Machine-learning estimates, not calculations

- orthorhombic Ge2ON2 (110) with a hexagonal MoSe2 (0001) overlayer: ML-estimated r2SCAN+rVV10 work of separation 0.4 J/m²
- cubic RhSi (100) with a cubic LaRu2 (100) overlayer: ML-estimated r2SCAN+rVV10 work of separation 3.2 J/m²
- Pm-3m Ca3BiN(110) on Cmc21 Si2N2O(110): ML-estimated r2SCAN+rVV10 work of separation 1.8 J/m²
- cubic MgSe (100) with a tetragonal TaP (101) overlayer: ML-estimated r2SCAN+rVV10 (remark: this method failed a lab check: work of separation) work of separation 0.8 J/m²
- tetragonal Cu2WS4 (001) with an α-Mg3Sb2 (0001) overlayer: ML-estimated r2SCAN+rVV10 work of separation 0.6 J/m²
- InSe (0001) (P-6m2) with a L12 Ni3Si (100) overlayer: ML-estimated r2SCAN+rVV10 (remark: this method failed a lab check: work of separation) work of separation 1.5 J/m²
- Pa-3 RuSe2(100) on P213 ZrOS(100): ML-estimated r2SCAN+rVV10 work of separation 1.7 J/m²
- rhombohedral RbYS2 (10-14) with a bcc Nb (111) overlayer: ML-estimated r2SCAN+rVV10 (remark: this method failed a lab check: work of separation) work of separation 1.3 J/m²
- tetragonal ZnGeP2 (110) with an orthorhombic K2Se3 (100) overlayer: ML-estimated r2SCAN+rVV10 work of separation 0.8 J/m²
- cubic LiCl (100) with a rhombohedral SrSn2As2 (0001) overlayer: ML-estimated r2SCAN+rVV10 (remark: this method failed a lab check: work of separation) work of separation 0.3 J/m²
- Pnma SrZnO2(001) on I4/mcm Ba3SiO5(110): ML-estimated r2SCAN+rVV10 work of separation 1.6 J/m²
- Pm-3m SmRh(110) on R-3m PtCoO2(0001): ML-estimated r2SCAN+rVV10 work of separation 5.1 J/m²